Values estimated by a neural network for materials that may not exist

Calculations on MgS0.3125Te0.6875/In0.9375Ga0.0625As0.8125Sb0.1875 on ZnTe(110) with ML-HSE06 with spin–orbit coupling (remark: this method failed a lab check) yield an electron barrier from the first layer into the second of -1.5 eV. With ML-r2SCAN meta-GGA, we obtain for LuCuO2 (No. 166) a static permittivity of 10. With ML-r2SCAN meta-GGA, we obtain for Rb2U3O8(SeO3)2 (No. 2) (remark: without LO-TO splitting) a top optical phonon of 924 cm⁻¹. With ML-r2SCAN meta-GGA, we obtain for Mg2Zr2Ta3N7 (No. 156) a shear modulus of 169 GPa. With ML-r2SCAN on a learned potential's paths, we obtain for vacancy-mediated boron self-diffusion in Mg2Rh5SiB2 (No. 127) (path: the easiest) a migration barrier of 2.4 eV. Calculations on Na4Li2GeSbS2 (No. 139) with ML-HSE06 hybrid DFT yield an estimated band gap of 0.1 eV. With ML-r2SCAN+rVV10, we obtain for R-3m PdCoO2(01-12) on P63/mmc MoS2(0001) (remark: this method failed a lab check) a work of separation of 0.6 J/m². With ML-r2SCAN meta-GGA, we obtain for amorphous SiO2/HfO2 with an oxide layer of 75% Ac and 25% Ba (remark: a learned potential made the glass; this method failed a lab check; the HfO2 is largely crystalline) a threshold shift of -0.83 V.